Rough figures, taken from calculations and perturbed at random

## α-Al2O3 (R-3c), C on Al's site next to Ge on Al's site
approximate HSE06 results
remark: C_Al–Ge_Al(-3) has rearranged away from the named sites; the host may rearrange around C_Al–Ge_Al(-3); C_Al–Ge_Al(-4) can rearrange into a lower defect; C_Al–Ge_Al(-4) has rearranged away from the named sites; the host may rearrange around C_Al–Ge_Al(-4); C_Al–Ge_Al(-4) may not be converged
transition level below conduction band (-3/-4): 1.52 eV

## monoclinic hafnia (P2_1/c), complex of a N substitutional on O and a S substitutional on O
approximate HSE06 results
remark: a level of N_O–S_O may be missing
transition level below conduction band (+1/-1): 2.53 eV

## zircon-type hafnium orthosilicate, Si-on-Hf antisite defect
approximate HSE06 results
remark: the host may rearrange around Si_Hf(+2)
transition level below conduction band (+2/+1): 6.54 eV

## monoclinic ordered Hf0.5Zr0.5O2 (Pc), complex of a C substitutional on O and a Mg substitutional on Hf, ordered arrangement of the alloy atoms
approximate HSE06 results
remark: the host may rearrange around C_O–Mg_Hf(+4); C_O–Mg_Hf(+4) may not be converged
transition level below conduction band (+4/+2): 3.06 eV

## monoclinic IGZO (P2/m), complex of a Si substitutional on Ga and a Zn-on-Ga antisite defect, ordered arrangement of the alloy atoms
approximate HSE06 results
transition level below conduction band (+1/0): 2.71 eV

## beta-Si3N4 (P63/m), Al on Si's site next to C on Si's site
approximate HSE06 results
transition level below conduction band (-2/-3): 1.27 eV

## 4H-SiC (P63mc), Ga on Si's site next to vanadium (V, which isn't a vacancy) on Si's site
approximate HSE06 results
transition level below conduction band (-1/-2): 0.47 eV

## alpha-quartz germania, complex of a N substitutional on O and a missing O atom
approximate HSE06 results
remark: N_O–v_O(+1) has rearranged away from the named sites; N_O–v_O(0) has rearranged away from the named sites
transition level below conduction band (+1/0): 1.47 eV